Approximate values: calculated results with some random noise added.

Based on approximate DFT-r2SCAN, the Arrhenius activation energy for diffusion for Ge migration by the vacancy mechanism in Pt (Fm-3m, fcc, on Pt's site, paired with a vacancy of Pt) is estimated at 1.11 eV.
For reference, the approximate DFT-r2SCAN Arrhenius activation energy for diffusion for diffusion of the Ge(Rh)-V(Rh) complex in rhodium metal (Fm-3m, fcc) is 3.41 eV.
Note that the approximate DFT-r2SCAN Arrhenius activation energy for diffusion for Pt migration by the vacancy mechanism in Au (Fm-3m, fcc, on Au's site, paired with a vacancy of Au) is about 1.51 eV.
The approximate DFT-r2SCAN result for the Arrhenius activation energy for diffusion of Zn migration by the vacancy mechanism in Nb (Im-3m, bcc, on Nb's site, paired with a vacancy of Nb) is 3.6 eV.
